Estimated by a model fitted to DFT

SnO (space group P4/nmm), As migration by the interstitial mechanism, tetragonal, charge +1 by ML-estimated r2SCAN -> migration barrier 0.81 eV